Estimates, from a fitted model

# ML-estimated bulk modulus K [GPa]
Ba2PtO2Mg2Se2 (space group I4/mmm): 67
Mo3K5.22H0.78O4N: 38
monosilane: 3.5
MnCdS3: 68
LiTlO2: 100
Zr3Al0.9In0.1N: 140
Pd8Rh: 190
Na0.9991Zr0.0309S2: 21